Ga₀.₃₁₂₅In₀.₆₈₇₅As/Al₀.₇₅Ga₀.₂₅As₀.₈₇₅Sb₀.₁₂₅ heterojunction, coherently strained to (001)-oriented In₀.₈₁₂₅Ga₀.₁₈₇₅P; ML-HSE06 + spin-orbit coupling (remark: this method failed a lab check); electron barrier from the first layer into the second 0.9 eV
AlAs0.875P0.125/In0.75Ga0.25P on GaAs(001); ML-HSE06 + spin-orbit coupling (remark: this method failed a lab check); electron barrier from the first layer into the second -0.1 eV
Ga₀.₂₅In₀.₇₅As/In₀.₁₈₇₅Al₀.₁₈₇₅Ga₀.₆₂₅As heterojunction, coherently strained to (001)-oriented InP; ML-HSE06 + spin-orbit coupling (remark: this method failed a lab check); electron barrier from the first layer into the second 0.4 eV
Mg₀.₆₈₇₅Zn₀.₃₁₂₅Se/Ga₀.₁₂₅In₀.₈₇₅P heterojunction, coherently strained to (001)-oriented InP; ML-HSE06 + spin-orbit coupling (remark: this method failed a lab check); electron barrier from the first layer into the second -0.6 eV
Ga₀.₀₆₂₅Al₀.₉₃₇₅Sb/Al₀.₉₃₇₅In₀.₀₆₂₅Sb heterojunction, coherently strained to (001)-oriented GaSb; ML-HSE06 + spin-orbit coupling (remark: this method failed a lab check); electron barrier from the first layer into the second 0.0 eV
Ga₀.₃₁₂₅Al₀.₆₈₇₅N/Ga₀.₈₇₅In₀.₁₂₅N heterojunction, coherently strained to (101̄0)-oriented GaN; ML-HSE06 + spin-orbit coupling (remark: this method failed a lab check); electron barrier from the first layer into the second -1.0 eV
Zn0.625Mg0.375S0.9375Te0.0625/Zn0.125Mg0.875S0.9375Te0.0625 on GaAs(001); ML-HSE06 + spin-orbit coupling (remark: this method failed a lab check); electron barrier from the first layer into the second 0.2 eV
Zn₀.₉₃₇₅Mg₀.₀₆₂₅O/In₀.₁₂₅Al₀.₃₇₅Ga₀.₅N heterojunction, coherently strained to (0001)-oriented ZnO; ML-HSE06 + spin-orbit coupling (remark: this method failed a lab check); electron barrier from the first layer into the second 0.3 eV
AlAs0.875Sb0.125/MgS0.5625Se0.1875Te0.25 on GaAs(001); ML-HSE06 + spin-orbit coupling (remark: this method failed a lab check); electron barrier from the first layer into the second 0.2 eV
Zn₀.₇₅Cd₀.₂₅O/In₀.₂₅Al₀.₁₂₅Ga₀.₆₂₅N heterojunction, coherently strained to (0001)-oriented Mg₀.₁₂₅Zn₀.₈₇₅O; ML-HSE06 + spin-orbit coupling (remark: this method failed a lab check); electron barrier from the first layer into the second 0.4 eV
GaAs0.875P0.125/In0.375Al0.625As0.6875Sb0.3125 on In0.125Al0.875As(001); ML-HSE06 + spin-orbit coupling (remark: this method failed a lab check); electron barrier from the first layer into the second 0.3 eV
Ga₀.₁₈₇₅In₀.₈₁₂₅As/In₀.₃₇₅Ga₀.₆₂₅As₀.₃₁₂₅Sb₀.₆₈₇₅ heterojunction, coherently strained to (001)-oriented Al₀.₁₈₇₅Ga₀.₈₁₂₅Sb; ML-HSE06 + spin-orbit coupling (remark: this method failed a lab check); electron barrier from the first layer into the second 0.5 eV
In₀.₅Ga₀.₅As₀.₉₃₇₅Sb₀.₀₆₂₅/In₀.₇₅Al₀.₂₅As₀.₂₅P₀.₇₅ heterojunction, coherently strained to (001)-oriented InAs₀.₆₂₅P₀.₃₇₅; ML-HSE06 + spin-orbit coupling (remark: this method failed a lab check); electron barrier from the first layer into the second 0.6 eV
Al₀.₈₁₂₅In₀.₁₈₇₅N/Ga₀.₆₈₇₅In₀.₃₁₂₅N heterojunction, coherently strained to (0001)-oriented Al₀.₁₂₅Ga₀.₈₇₅N; ML-HSE06 + spin-orbit coupling (remark: this method failed a lab check); electron barrier from the first layer into the second -1.1 eV
In₀.₁₈₇₅Al₀.₆₂₅Ga₀.₁₈₇₅As/GaAs heterojunction, coherently strained to (001)-oriented InP; ML-HSE06 + spin-orbit coupling (remark: this method failed a lab check); electron barrier from the first layer into the second -0.5 eV
ZnO/In₀.₁₈₇₅Al₀.₄₃₇₅Ga₀.₃₇₅N heterojunction, coherently strained to (0001)-oriented GaN; ML-HSE06 + spin-orbit coupling (remark: this method failed a lab check); electron barrier from the first layer into the second 0.3 eV
In₀.₈₇₅Al₀.₁₂₅P₀.₉₃₇₅Sb₀.₀₆₂₅/In₀.₃₁₂₅Ga₀.₆₈₇₅As₀.₉₃₇₅Sb₀.₀₆₂₅ heterojunction, coherently strained to (110)-oriented Zn₀.₃₁₂₅Cd₀.₆₈₇₅Se; ML-HSE06 + spin-orbit coupling (remark: this method failed a lab check); electron barrier from the first layer into the second -0.4 eV
CdSe₀.₆₂₅S₀.₃₇₅/Hg₀.₁₂₅Zn₀.₆₈₇₅Cd₀.₁₈₇₅Se heterojunction, coherently strained to (001)-oriented InP; ML-HSE06 + spin-orbit coupling (remark: this method failed a lab check); electron barrier from the first layer into the second 0.3 eV
In₀.₉₃₇₅Ga₀.₀₆₂₅As₀.₅₆₂₅P₀.₄₃₇₅/In₀.₄₃₇₅Ga₀.₅₆₂₅As₀.₇₅Sb₀.₂₅ heterojunction, coherently strained to (001)-oriented GaAs; ML-HSE06 + spin-orbit coupling (remark: this method failed a lab check); electron barrier from the first layer into the second 0.2 eV
Al₀.₅In₀.₅As/Ga₀.₁₈₇₅Al₀.₈₁₂₅As heterojunction, coherently strained to (001)-oriented GaAs; ML-HSE06 + spin-orbit coupling (remark: this method failed a lab check); electron barrier from the first layer into the second 0.1 eV
Ga₀.₈₇₅In₀.₁₂₅Sb/In₀.₂₅Al₀.₃₇₅Ga₀.₃₇₅As₀.₀₆₂₅Sb₀.₉₃₇₅ heterojunction, coherently strained to (001)-oriented InAs; ML-HSE06 + spin-orbit coupling (remark: this method failed a lab check); electron barrier from the first layer into the second 0.3 eV
In₀.₆₈₇₅Ga₀.₃₁₂₅As₀.₃₁₂₅P₀.₆₈₇₅/GaP₀.₆₈₇₅As₀.₃₁₂₅ heterojunction, coherently strained to (001)-oriented GaAs; ML-HSE06 + spin-orbit coupling (remark: this method failed a lab check); electron barrier from the first layer into the second 0.4 eV
Ga₀.₆₂₅Al₀.₃₇₅N/Zn₀.₇₅Cd₀.₂₅O heterojunction, coherently strained to (101̄0)-oriented GaN; ML-HSE06 + spin-orbit coupling (remark: this method failed a lab check); electron barrier from the first layer into the second -1.2 eV
Ge₀.₃₁₂₅Si₀.₆₈₇₅/InAs heterojunction, coherently strained to (001)-oriented GaAs; ML-HSE06 + spin-orbit coupling (remark: this method failed a lab check); electron barrier from the first layer into the second -0.2 eV
Al₀.₈₁₂₅In₀.₁₈₇₅P/In₀.₀₆₂₅Al₀.₂₅Ga₀.₆₈₇₅As₀.₅P₀.₅ heterojunction, coherently strained to (001)-oriented GaAs; ML-HSE06 + spin-orbit coupling (remark: this method failed a lab check); electron barrier from the first layer into the second 0.4 eV
MgS0.9375Te0.0625/Ge on Al0.1875Ga0.8125As(001); ML-HSE06 + spin-orbit coupling (remark: this method failed a lab check); electron barrier from the first layer into the second -0.4 eV
GaAs/In₀.₃₇₅Al₀.₅₆₂₅Ga₀.₀₆₂₅As heterojunction, coherently strained to (001)-oriented InAs; ML-HSE06 + spin-orbit coupling (remark: this method failed a lab check); electron barrier from the first layer into the second 0.5 eV
Hg₀.₀₆₂₅Zn₀.₉₃₇₅Se₀.₁₈₇₅Te₀.₈₁₂₅/InP₀.₅As₀.₅ heterojunction, coherently strained to (110)-oriented InAs; ML-HSE06 + spin-orbit coupling (remark: this method failed a lab check); electron barrier from the first layer into the second -1.0 eV
AlAs/Zn₀.₈₇₅Mg₀.₁₂₅Se₀.₇₅Te₀.₂₅ heterojunction, coherently strained to (110)-oriented Ge; ML-HSE06 + spin-orbit coupling (remark: this method failed a lab check); electron barrier from the first layer into the second 0.0 eV
In₀.₂₅Ga₀.₇₅As₀.₆₈₇₅Sb₀.₃₁₂₅/Zn₀.₅₆₂₅Cd₀.₃₁₂₅Mg₀.₁₂₅Se₀.₃₇₅Te₀.₆₂₅ heterojunction, coherently strained to (001)-oriented InP; ML-HSE06 + spin-orbit coupling (remark: this method failed a lab check); electron barrier from the first layer into the second 0.6 eV
InP₀.₂₅As₀.₇₅/AlP₀.₃₁₂₅As₀.₆₈₇₅ heterojunction, coherently strained to (001)-oriented In₀.₁₂₅Al₀.₈₇₅As; ML-HSE06 + spin-orbit coupling (remark: this method failed a lab check); electron barrier from the first layer into the second 0.5 eV
In₀.₂₅Ga₀.₇₅As₀.₈₁₂₅P₀.₁₈₇₅/In₀.₆₈₇₅Al₀.₃₁₂₅As₀.₅₆₂₅Sb₀.₄₃₇₅ heterojunction, coherently strained to (001)-oriented AlAs₀.₈₇₅P₀.₁₂₅; ML-HSE06 + spin-orbit coupling (remark: this method failed a lab check); electron barrier from the first layer into the second 0.0 eV